Surrogate-model predictions

P2_1/m MoTe2(001) on P2_1/m TiS3(10-1) | estimated r2SCAN+rVV10 (remark: this method failed a lab check: work of separation) | separation work 0.32 J/m²
Cmcm V2B3(111) on P4/nmm LaSF(001) | estimated r2SCAN+rVV10 (remark: this method failed a lab check: work of separation) | separation work 1.26 J/m²
Fm-3m Rh(100) on Fm-3m ScSe(100) | estimated r2SCAN+rVV10 | separation work 2.95 J/m²
P63/mmc Co(10-10) on Fm-3m SrF2(111) | estimated r2SCAN+rVV10 (remark: this method failed a lab check: work of separation) | separation work 0.54 J/m²
P63/mmc Nb2AlC(0001) on I-42m Cu2HgGeS4(110) | estimated r2SCAN+rVV10 (remark: this method failed a lab check: work of separation) | separation work 3.22 J/m²
P21/m ZrTe3(001) on Pnma Sr3SiO(100) | estimated r2SCAN+rVV10 (remark: this method failed a lab check: work of separation) | separation work 1.15 J/m²
Fm-3m ScAs(100) on P6_3mc ZnO(11-20) | estimated r2SCAN+rVV10 (remark: this method failed a lab check: work of separation) | separation work 2.39 J/m²
Fd-3m LaMg2(111) on Fm-3m LaH2(111) | estimated r2SCAN+rVV10 | separation work 1.25 J/m²